Approximate values from a learned model for known or invented materials (not simulated directly):

ML-r2SCAN with HSE06 band edges run on AuAsO4 (C2/c), Sn_As (remark: further charges may be stable) finished: (0/-) level relative to the valence band maximum = 1.58 eV
ML-r2SCAN+rVV10 with HSE06 band edges run on YAg3P2S8 (C2/c), interstitial Y, in the growth that favours it most (remark: further charges may be stable) finished: defect formation enthalpy with the Fermi energy at midgap = 3.53 eV
ML-DFT-r2SCAN run on amorphous hafnium yttrium oxynitride (Hf0.86Y0.14O1.551N0.253) (remark: a learned potential made the glass) finished: low-frequency dielectric constant = 20.8
ML-r2SCAN+rVV10 run on Bi2ZnBa (P4/nmm) finished: heat of formation = -0.63 eV/atom
ML-DFT-r2SCAN run on solid solution of hydrogen in copper at a temperature of 600 K finished: grain boundary segregation free energy = -0.21 eV
ML-r2SCAN+rVV10 with HSE06 band edges run on single-layer phosphorene contacted by Cu3Au (111) (remark: this method failed a lab check) finished: n-type barrier height = 0.45 eV
ML-r2SCAN+rVV10 with HSE06 band edges run on single-layer h-BN contacted by vanadium diselenide (remark: this method failed a lab check) finished: n-type barrier height = 3.90 eV
ML-r2SCAN+rVV10 run on Mo19GaY4S35 (Pmc21) finished: predicted band gap = 0.14 eV
ML-DFT-r2SCAN run on ZrCu5 on 3C-SiC(001) finished: interfacial energy = 1.50 J m⁻²
ML-HSE06 + SOC run on MgS0.25Se0.75/Al0.25Ga0.75As on Zn0.875Cd0.125Se(001) (remark: this method failed a lab check) finished: conduction-band offset (second layer minus the first layer) = -0.24 eV
ML-r2SCAN+rVV10 run on Ir3Ni3Ti2 (Pmmm) finished: shear modulus = 141 GPa
ML-HSE06 + SOC run on In0.4375Ga0.5625P/Si0.40625Ge0.59375, (001) orientation, at the in-plane lattice constant of Si0.25Ge0.75 (remark: this method failed a lab check) finished: valence-band offset (first layer minus the second layer) = -0.63 eV
ML-DFT-r2SCAN run on CrCa6N5 (P63/mcm) finished: electron effective mass = 3.5 m₀
ML-r2SCAN+rVV10 run on tin(IV) fluoride (001) grown on TiW (100) [bcc (100)] (remark: this method failed a lab check) finished: work of separation = 3.01 J m⁻²
ML-r2SCAN+rVV10 run on tungsten (110)/wolframite-structured indium tantalate (−111) interface (remark: this method failed a lab check) finished: work of separation = 2.19 J m⁻²
ML-r2SCAN+rVV10 run on CuPSe2 (Pbcn) finished: effective mass of holes = 0.96 m₀